# Output of a DFT surrogate for materials that may not exist (not calculations)

formula, symmetry, case, theory, remark, result
"GaAsSb (Sb fraction 0.125)/Al0.75Ga0.25As0.5P0.5 heterojunction, (001) orientation, at the in-plane lattice constant of GaAs", -, -, ML-HSE06+SOC, this method failed a lab check, valence-band edge of GaAs0.875Sb0.125 above that of Al0.75Ga0.25As0.5P0.5 0.82 eV
CuPt2GaO6, Cmmm, -, ML-r2SCAN meta-GGA, without LO-TO splitting, highest optical phonon frequency at Γ 711 cm⁻¹
hexagonal ScB2(11-20)/orthorhombic Sr2Si(100), -, -, ML-r2SCAN+rVV10 with HSE06 band edges, this method failed a lab check, n-type Schottky barrier 0.18 eV
CuBSe2, "Pna21, orthorhombic", "Si atom occupying a B lattice site (Si_B), growth conditions most conducive to defect formation", ML-r2SCAN with HSE06 band edges, further charges may be stable, defect formation enthalpy with the Fermi energy at midgap 1.84 eV
Ba2MgH2O2, I4/mmm, -, ML-HSE06 hybrid DFT, -, predicted band-gap energy 3.73 eV
trigonal SrSb2O6(10-11)/orthorhombic AlInN2(100) [wurtzite (11-20)], -, -, ML-r2SCAN+rVV10 with HSE06 band edges, -, valence-band edge of SrSb2O6 above that of AlInN2 -2.44 eV
Ca2Ni7ZnP3, I-4m2, (001) surface, ML-r2SCAN+rVV10, -, surface energy 1.53 J/m²
Ir5Zn5Nb8, "I4/mmm, tetragonal", (102) facet, ML-r2SCAN meta-GGA, -, workfunction 4.19 eV
melt-quenched amorphous Ti0.66Ga0.34O1.83, -, -, ML-r2SCAN+rVV10, a learned potential made the glass, ΔEf -2.91 eV/atom
MgNiPdO4, Imma, "neutral O vacancy, O-rich", ML-r2SCAN meta-GGA, -, E_form 2.49 eV
monoclinic Pt3Si(10-1)/cubic NaF(100), -, -, ML-r2SCAN+rVV10 with HSE06 band edges, this method failed a lab check, n-type Schottky barrier 3.75 eV
NbTa4Si3, "I4/mcm, tetragonal", (211) facet, ML-r2SCAN meta-GGA, -, surface energy 2.59 J/m²
Zn31PbO16Se16, "C2, monoclinic", -, ML-DD-RSH-CAM, -, predicted band-gap energy 1.90 eV
GeNi2S4, "P21/c, monoclinic", Ni vacancy (V_Ni), ML-HSE06 hybrid DFT, further charges may be stable, (0/1-) acceptor level above the valence band 0.83 eV
melt-quenched amorphous Si0.87Zr0.13OxNy (N/(N+O) = 0.66), -, -, ML-r2SCAN meta-GGA, a learned potential made the glass, static dielectric constant ε0 9.0
Sr3Sc4NiBiO16, C2/c, -, ML-r2SCAN meta-GGA, -, effective mass (holes) 7.9 mₑ
UCs4O5, "I4/m, tetragonal", -, ML-r2SCAN meta-GGA, -, ΔHf -2.39 eV/atom
NiDyB4, "I4/mmm, tetragonal", -, ML-r2SCAN meta-GGA, -, electron-phonon resistivity at 300 K 34.5 μΩ cm
"a-SiO2/(Nb,Th)Ox/a-HfO2 (Nb:Th = 75:25 in the interlayer)", -, -, ML-r2SCAN meta-GGA, a learned potential made the glass; this method failed a lab check; the HfO2 is largely crystalline, ΔVt -0.201 V
monoclinic Ca3V2O8(100) with a CrB-type TaB(010) overlayer, -, -, ML-r2SCAN+rVV10, this method failed a lab check, separation work 2.20 J/m²
crystalline HfTaN2 on amorphous Al2O3 with 4.5 O/nm² between them, -, -, ML-r2SCAN meta-GGA, a learned potential made the glass, unrelaxed work of adhesion 4.54 J/m²
Cu2Pt3Sr, "P6/mmm, hexagonal", -, ML-r2SCAN meta-GGA, -, compression modulus 151 GPa
"β-Ga2O3/β-Al1.25In0.5Ga0.25O3 heterojunction, (010) orientation, at the in-plane lattice constant of β-AlGaO3", -, -, an ML model of a dielectric-dependent hybrid+SOC, this method failed a lab check, valence-band edge of β-Ga2O3 above that of β-Al1.25In0.5Ga0.25O3 0.09 eV
Ge16S17, "C2, monoclinic", -, ML-HSE06 hybrid DFT, -, predicted band-gap energy 1.75 eV